Surrogate-model predictions

Within ML-estimated r²SCAN+rVV10, TaIr3 (111) [Pm-3m] on a Co2Si (001) [Pnma] substrate is found to have a W_sep of 4.76 J m⁻². Pt (100) [Fm-3m] on a Sb2S3 (101) [Pnma] substrate was studied in ML-estimated r²SCAN+rVV10 (remark: this method failed a lab check: work of separation), where its W_sep equals 1.87 J m⁻². LaGa2 (0001) [P6/mmm] on a XeF3 (10-1) [P21/c] substrate was studied in ML-estimated r²SCAN+rVV10 (remark: this method failed a lab check: work of separation), where its W_sep equals 10.39 J m⁻². Cmcm YSi(001) on Cmcm LaRh(010) was studied in ML-estimated r²SCAN+rVV10, where its W_sep equals 1.79 J m⁻². Within ML-estimated r²SCAN+rVV10, YAg (111) [Pm-3m] on a Zr (10-11) [P63/mmc] substrate is found to have a W_sep of 2.58 J m⁻². Nb6C5 (021) [C2/m] on a Nb2AlC (0001) [P63/mmc] substrate was studied in ML-estimated r²SCAN+rVV10, where its W_sep equals 3.79 J m⁻². BaMoO4 (101) [I41/a] on a CuI (10-10) [P63mc] substrate was studied in ML-estimated r²SCAN+rVV10, where its W_sep equals 0.37 J m⁻². P63/mmc C(0001) on P63/m Ti3Se4(10-10) was studied in ML-estimated r²SCAN+rVV10, where its W_sep equals 0.85 J m⁻². HfO2 (210) [Pca21] on a MgNb2O6 (100) [Pbcn] substrate was studied in ML-estimated r²SCAN+rVV10, where its W_sep equals 2.23 J m⁻². HgPo (100) [Fm-3m] on a HfMo2 (100) [Fd-3m] substrate was studied in ML-estimated r²SCAN+rVV10, where its W_sep equals 3.09 J m⁻². HgPo (100) [Fm-3m] on a HoS (100) [Fm-3m] substrate was studied in ML-estimated r²SCAN+rVV10, where its W_sep equals 1.29 J m⁻². I4/mmm OsAl2(001) on P42/mnm MgH2(100) was studied in ML-estimated r²SCAN+rVV10, where its W_sep equals 1.32 J m⁻². Al (001)/AlF3 (10−10) was studied in ML-estimated r²SCAN+rVV10 (remark: this method failed a lab check: a work of adhesion's change between two substrates), where its W_sep equals 0.27 J m⁻². TiSi2 (010) [Fddd] on a SnSe (100) [Pnma] substrate was studied in ML-estimated r²SCAN+rVV10 (remark: this method failed a lab check: work of separation), where its W_sep equals 0.82 J m⁻². Within ML-estimated r²SCAN+rVV10, TaB (111) [Cmcm] on a HfSi2 (001) [Cmcm] substrate is found to have a W_sep of 3.83 J m⁻². Within ML-estimated r²SCAN+rVV10, Mo (110)/LiTaO3 (10−10) (remark: this method failed a lab check: a work of adhesion's change between two substrates) is found to have a W_sep of 1.74 J m⁻².